Surrogate-model predictions

When the In_Sn-In_Sn pair in rutile SnO2 is calculated with ML-estimated HSE06, the binding energy (positive if they attract) (In_Sn(-1) + In_Sn(-1) → In_Sn–In_Sn(-2)) is -0.39 eV.

We ran ML-predicted HSE06 on the Mn_C substitutional defect as a nearest neighbour of Lu substituting for C in diamond and found that its binding energy (positive if they attract) (Lu_C(-1) + Mn_C(0) → Lu_C–Mn_C(-1)) is 1.75 eV.

We ran estimated HSE06 on nitrogen substituting for oxygen paired with a missing hafnium atom in HfO2 (space group Pca21) and found that its binding energy of the complex formed via N_O(+1) + v_Hf(-1) → N_O–v_Hf(0) is 4.27 eV.

We ran ML-HSE06 on Be on Ce's site next to interstitial H in fluorite CeO2 and found that its association energy for Be_Ce(0) + H_i(+1) → Be_Ce–H_i(+1) is 1.13 eV.